Surrogate-model predictions

We ran ML-r²SCAN+rVV10 on Gd2BiO2(103) on a MgAu(100) substrate and found that its separation work is 1.36 J m⁻².
When Ti(10-11) on an InBr(010) substrate is calculated with ML-r²SCAN+rVV10 (remark: this method failed a lab check: work of separation), the separation work is 1.68 J m⁻².
We ran ML-r²SCAN+rVV10 on P42/mnm FeF2(001) on P4/nmm PrOCl(001) and found that its separation work is 0.6 J m⁻².
We ran ML-r²SCAN+rVV10 on Ni3N(11-21) on a fcc Co(110) substrate and found that its separation work is 3.87 J m⁻².